ML estimates for real and hypothetical materials (not simulated directly):

Compound  Symmetry  Theory  Hydrogen adsorption energy calculated with the RPBE functional [eV]
Gd₂IrTe(100) surface  Cmcm  ML-RPBE  -0.5